# Values estimated by a neural network

We ran ML-r²SCAN on NbC on Si(111), with segregated Zr and found that its energy per unit interface area is 0.39 J/m2.
When a (010)-oriented Rb₂PdBi₂ surface (No. 63) is calculated with ML-r²SCAN, the E_vac − E_VBM is 2.57 eV.
When the Cu(001)/rock salt-type SrO(001) interface is calculated with ML-r2SCAN+rVV10 with HSE06 band edges, the n-type barrier height is 2.20 eV.
We ran ML-r²SCAN on Ca₃Si₄O₉ (No. 35) and found that its shear modulus G is 53 GPa.
We ran ML-r2SCAN+rVV10 on the Cu₃Au(111)/CrB-type TaB(101) interface (remark: this method failed a lab check) and found that its interface separation energy is 3.36 J/m2.
When Fr₂CaCl₄ (No. 15) is calculated with ML-r²SCAN, the electronic part of the relative permittivity (εel) is 2.64.
When amorphous ZnSnOx (Zn:Sn = 62:38) is calculated with ML-r2SCAN+rVV10 (remark: a learned potential made the glass), the Young's modulus E is 111 GPa.
We ran an ML model of the study of adsorption in HSE06+D4 (starting from r2SCAN's structures) on a (112̄1)-oriented Cu₂Ge surface (No. 189) and found that its E_ads(F) from HSE06+D4 is -0.34 eV.